- Sc3Pt on amorphous SiO2: ML-r2SCAN (remark: a learned potential made the glass; this method failed a lab check) Φm,eff 3.31 eV
- triclinic Hf₇Ir(P₂O₇)₈ (P1, no. 1): ML-HSE06 predicted energy gap 2.29 eV
- orthorhombic strontium iron oxide Sr₂Fe₂O₅ (Pbam, no. 55), Fe_Sr + Sr_Fe antisite pair, charge: 0: ML-r2SCAN+U total energy change on exchanging the positions of two nearby atoms 3.77 eV
- amorphous 73.1HfO₂-19.4GeO₂-7.5Ta₂O₅ (mol%): ML-r2SCAN with HSE06's shift (remark: a learned potential made the glass; this method failed a lab check) predicted band gap energy by the Tauc method 5.11 eV